Zn3TeSe2 (P3m1) by ML-HSE06 hybrid DFT => estimated minimum vertical gap between the valence and conduction bands 1.53 eV
RbVO(TeO4)2 (P212121) by ML-r2SCAN meta-GGA => estimated minimum vertical gap between the valence and conduction bands 2.35 eV
Zn4Cd2Cu3Br9O3 (P42/mcm) by ML-rev-vdW-DF2 => estimated minimum vertical gap between the valence and conduction bands 0.60 eV
cesium potassium europium phosphide CsKEu2P2 (P4mm) by ML-HSE06 hybrid DFT => estimated minimum vertical gap between the valence and conduction bands 1.25 eV
Li3CaMgBeO9 (Pmm2) by ML-HSE06 hybrid DFT => estimated minimum vertical gap between the valence and conduction bands 4.10 eV
PbIN (P3m1) by ML-HSE06 hybrid DFT => estimated minimum vertical gap between the valence and conduction bands 2.07 eV
Cd(BF4)2 (P4/nnc) by ML-HSE06+D3 => estimated minimum vertical gap between the valence and conduction bands 8.17 eV
Mg2NiTeO6 (Ibca) by ML-r2SCAN+U => estimated minimum vertical gap between the valence and conduction bands 2.81 eV
LaNd2ScBr6 (Fddd) by ML-r2SCAN+rVV10 (remark: 4f levels left out) => estimated minimum vertical gap between the valence and conduction bands 0.64 eV
NaYSi2N4 (Pc) by ML-HSE06 hybrid DFT => estimated minimum vertical gap between the valence and conduction bands 4.67 eV
CsRbWF6 (P-31c) by ML-HSE06 hybrid DFT => estimated minimum vertical gap between the valence and conduction bands 2.74 eV
SnGe2O5 (P-1) by ML-r2SCAN+rVV10 => estimated minimum vertical gap between the valence and conduction bands 2.30 eV
Sc2CoRhSb2 (Pm) by ML-r2SCAN meta-GGA => estimated minimum vertical gap between the valence and conduction bands 0.65 eV
rubidium nickel osmium iodide Rb2NiOs3I12 (C2) by ML-HSE06 hybrid DFT => estimated minimum vertical gap between the valence and conduction bands 1.29 eV
NaDySiSn2O6 (Pnma) by ML-HSE06 hybrid DFT (remark: 4f levels left out) => estimated minimum vertical gap between the valence and conduction bands 3.16 eV
tantalum gallium iridium sulfide TaGa3IrS11 (P-1) by ML-HSE06 hybrid DFT => estimated minimum vertical gap between the valence and conduction bands 0.89 eV
vanadium chromium tin fluoride V3Cr4SnF32 (P-3) by ML-r2SCAN+U => estimated minimum vertical gap between the valence and conduction bands 0.89 eV
RbGeSe3 (P-1) by ML-r2SCAN+rVV10 => estimated minimum vertical gap between the valence and conduction bands 1.64 eV
C11H17Br2InN4OS (P-1) by ML-r2SCAN meta-GGA => estimated minimum vertical gap between the valence and conduction bands 2.93 eV
B20H20NiF6N4Cr (I-4) by ML-r2SCAN+rVV10 => estimated minimum vertical gap between the valence and conduction bands 1.33 eV
La4Ga2Te5Au2S5 (Pc) by ML-HSE06 hybrid DFT => estimated minimum vertical gap between the valence and conduction bands 1.40 eV
palladium beryllium fluoride PdBeF6 (P-1) by ML-HSE06 hybrid DFT => estimated minimum vertical gap between the valence and conduction bands 3.53 eV
AgGaBeGeTe4 (Pc) by ML-HSE06+D3 => estimated minimum vertical gap between the valence and conduction bands 1.45 eV
yttrium nickel oxide Y2Ni2O5 (P21/c) by ML-HSE06 hybrid DFT => estimated minimum vertical gap between the valence and conduction bands 3.96 eV
KMg2(BF4)F4 (P21/m) by ML-HSE06 hybrid DFT => estimated minimum vertical gap between the valence and conduction bands 9.25 eV
CdAlSbSe (R3m) by ML-r2SCAN meta-GGA => estimated minimum vertical gap between the valence and conduction bands 0.94 eV
Cs8Sb3Ir3Pt3 (P2221) by ML-r2SCAN+rVV10 => estimated minimum vertical gap between the valence and conduction bands 0.82 eV
La9Lu2Co2AgO21 (P-1) by ML-r2SCAN+U => estimated minimum vertical gap between the valence and conduction bands 1.15 eV
Tl2Mg3S4 (Pc) by ML-HSE06 hybrid DFT => estimated minimum vertical gap between the valence and conduction bands 2.92 eV
Ca3Hf2TiN6 (C2/m) by ML-GW (G0W0 from r2SCAN) => estimated minimum vertical gap between the valence and conduction bands 1.91 eV
Cs2K3RbNa3P3 (P1) by ML-HSE06 hybrid DFT => estimated minimum vertical gap between the valence and conduction bands 1.21 eV
LiBS2 (P6222) by ML-GW (G0W0 from r2SCAN) => estimated minimum vertical gap between the valence and conduction bands 4.73 eV